Estimates for ideal, clean interfaces

Compound & Functional & Remark & W_sep [J m-2] \\
\hline
cubic ScS(100)/TaN(10-10) [P-62m] stack & ML-predicted r2SCAN+rVV10 & - & 2.55 \\
tetragonal Cr5B3(112)/hexagonal VB2(10-12) stack & ML-predicted r2SCAN+rVV10 & - & 5.23 \\
β-WP2(010)/cubic V3Si(100) stack & ML-predicted r2SCAN+rVV10 & - & 3.66 \\
fcc Pt(110)/monoclinic ZrSe3(001) stack & ML-predicted r2SCAN+rVV10 & this method failed a lab check: work of separation & 1.81 \\
orthorhombic Sr2Ta2O7(010)/fluorite CaF2(110) stack & ML-predicted r2SCAN+rVV10 & - & 1.55 \\
tetragonal W5Si3(110)/monoclinic ZnWO4(010) stack & ML-predicted r2SCAN+rVV10 & this method failed a lab check: work of separation & 1.47 \\
cubic LaNi2(100)/orthorhombic NiGe(001) stack & ML-predicted r2SCAN+rVV10 & - & 2.98 \\
Fm-3m Pt(110) on I4/mcm Cr5B3(101) & ML-predicted r2SCAN+rVV10 & - & 5.28 \\
cubic SrTiO3(100)/defect chalcopyrite ZnIn2Se4(001) stack & ML-predicted r2SCAN+rVV10 & - & 0.99 \\
tetragonal Nb3B2(111)/cubic Ni3Ge(100) stack & ML-predicted r2SCAN+rVV10 & - & 5.41 \\
orthorhombic CoGe2(111)/fcc Al(100) stack & ML-predicted r2SCAN+rVV10 & - & 2.2 \\
R-3 ZnTiO3(0001) on R-3c InF3(0001) & ML-predicted r2SCAN+rVV10 & - & 0.97 \\
TiSi2(111) [Fddd]/hexagonal MoC(10-10) stack & ML-predicted r2SCAN+rVV10 & - & 3.1 \\
cubic CdTe(110)/rhombohedral KNdTe2(10-14) stack & ML-predicted r2SCAN+rVV10 & - & 0.4 \\
hexagonal NbAu2(10-10)/tetragonal CuAl2(101) stack & ML-predicted r2SCAN+rVV10 & - & 3.56 \\
cubic SrHg(110)/cubic Co2MnSi(110) stack & ML-predicted r2SCAN+rVV10 & - & 2.26 \\